Estimates from a network trained on simulations for possibly hypothetical materials (not calculations).

Crystal; Space group; Theory; Phonon band center [cm^-1]
MgRu3Si7; P4/m; ML-DFT-r2SCAN; 271
GaIn3Sb4; P-43m; ML-r2SCAN+rVV10; 123
In(TeO3)Cl; Pnma; ML-DFT-r2SCAN; 295
Sr2PH; P4/nmm; ML-r2SCAN+rVV10; 299
FeEuO3; R3c; ML-r2SCAN+U; 310
MgBeSe2; Cm; ML-DFT-r2SCAN; 249
Zn8Te7Se; F-43m; ML-r2SCAN+rVV10; 130
Ni2SnO4; Fd-3m; ML-r2SCAN+U; 354
TiRhF6; P2/m; ML-DFT-r2SCAN; 302
Ca2MnN3; P-1; ML-DFT-r2SCAN; 356
KO2Si2; I4/mmm; ML-DFT-r2SCAN; 362
FeAl2; I4/mmm; ML-DFT-r2SCAN; 291
Tm2SiSe5; P21/c; ML-DFT-r2SCAN; 160
Ba3CaIrO6; R-3c; ML-DFT-r2SCAN; 263
Ti3Sb2O9; P6_3/m; ML-r2SCAN+rVV10; 365
CuGeBa6; R-3; ML-DFT-r2SCAN; 68.7
Ba3Ga3NbGe2O14; P321; ML-DFT-r2SCAN; 348
neodymium oxyfluoride (NdOF); R-3m; ML-DFT-r2SCAN; 273
Sm3Ho2Cr5O20; I4mm; ML-DFT-r2SCAN; 373
LiTl2CrF6; P2_1; ML-r2SCAN+U; 232
As2GeO4; Pnma; ML-r2SCAN+U; 330
Ca4CoHf5Ti5SbO28; P1; ML-r2SCAN+rVV10; 369
PtGeF6; P-1; ML-DFT-r2SCAN; 315
Co2YAl; Fm-3m; ML-DFT-r2SCAN; 193
PtAs2O6; R3; ML-r2SCAN+rVV10; 408
BaAlCH; P3m1; ML-DFT-r2SCAN; 470
Gd2NbNiW5O21; Cc; ML-r2SCAN+U; 369
Mg25Se8S12O5; Pmm2; ML-DFT-r2SCAN; 243
MgBi2SnSb4; I-42m; ML-r2SCAN+rVV10; 114
Li5TlS4; P2_1/m; ML-DFT-r2SCAN; 240
Ca3Os7B2; R-3m; ML-DFT-r2SCAN; 205
La3I2BrO3; C2/m; ML-r2SCAN+rVV10; 195